Throughout this document, values are a machine-learned model's estimates of what the named functional would produce, not calculations or measurements. Some random noise has been added.

Going by ML-predicted DFT-r2SCAN, the dopant segregation energy (best interface site relative to the semiconductor interior, negative if the interface is preferred) for an extra Au atom between lattice sites sitting between the AuSn film and the Si(110) surface (remark: an idealized interface) should be -2.42 eV.
With exchange and correlation described by ML-predicted DFT-HSE06, the complex binding energy (neutral defects, isolated defects minus complex) for the vacancy next to a Zr interstitial defect (V_Ge–Zrᵢ) in Ge is 2.5 eV.
The ML-predicted DFT-r2SCAN prediction for the relaxed separation work of the Au(111)/La2O3(0001) interface after the addition of 9.6 H atoms per square nanometre (remark: not checked against measurements) is about 0.5 J/m^2.
For the dopant segregation energy (positive if the dopant prefers the semiconductor interior to every interface site) for an interstitial B atom in the interfacial region of Li/Si(001) (remark: an idealized interface), the ML-predicted DFT-r2SCAN value is -3.4 eV.
For a defect pair of Zr-site Na and interstitial Ta in monoclinic ordered Hf$_{0.5}$Zr$_{0.5}$O$_{2}$ (#7, chemically ordered alloy), the binding energy of the complex (energy cost of separating the pair) for neutral pair from neutral constituents at the ML-predicted DFT-HSE06 level of theory is 10.1 eV.
Our ML-predicted DFT-HSE06 estimate of the complex binding energy for neutral pair from neutral constituents (isolated defects minus complex) for the complex formed by a Mg-for-Si substitution and a Si-site vacancy in zircon-type HfSiO₄ is about 1.9 eV.
Modelling the HfSi2/Ge(001) interface with the Sn-on-Ge substitution (remark: an idealized interface) with ML-predicted DFT-r2SCAN, one finds that the segregation energy (final minus initial energy as the dopant leaves the semiconductor interior for the best interface site) is -0.1 eV.
Entry for VB(111) coated with Pd(111), with 1/3 ML of N at the boundary (remark: not checked against measurements): ML-predicted DFT-r2SCAN relaxed work of separation (cost per unit area of detaching the film, with the impurity on the more favourable face) = 2.3 J/m^2.
When Sc at an interstitial site at the boundary between Si(110) and a film of VPt2 (relaxed from COD 1538092) (remark: an idealized interface) is treated with ML-predicted DFT-r2SCAN, the interface segregation energy (lowest-energy interface site minus semiconductor bulk site) is -3.1 eV.
In ML-predicted DFT-r2SCAN, the minimum segregation energy (interface minus semiconductor interior, at the most favourable site) associated with a single Mg atom replacing Si at the Si(110) face beneath a layer of PdSn4 (relaxed from COD 1536196) (remark: an idealized interface) is -2.2 eV.
The table lists the ML-predicted DFT-HSE06 binding energy (positive if they attract) (between neutral defects) for interstitial B next to interstitial O in zinc-blende AlAs (F-43m) as 3.2 eV.
For the F_i–Al_Zn pair in B4 ZnO, the binding energy of the complex for neutral defects (energy released on pairing) expected from ML-predicted DFT-HSE06 is about 2.8 eV.
For the film-substrate work of separation (including relaxation, with the impurity remaining on the surface where it is more stable) of TiN(001)/Si2N2O(110) with N at 13.5 atoms per nm² between film and substrate (remark: this method failed its lab check), ML-predicted r2SCAN+rVV10 yields about 0.38 J/m^2.
